C10H12O2 (P-1, No. 2) / ML-r2SCAN+rVV10 / hole mass: 6 m₀